Estimates from a network trained on simulations for known or invented materials:

[ML-DFT-r2SCAN] CuAl5Te8 (Aem2), (010) surface: ionization potential = 5.12 eV
[ML-r2SCAN+rVV10] Cs7SbTe2 (P2/m), (001) surface: ionization potential = 1.86 eV
[ML-DFT-r2SCAN] (001) HfSi23O48 surface (No. 12): ionization potential = 7.37 eV
[ML-r2SCAN+rVV10] (110) B3 BeTe surface: ionization potential = 5.54 eV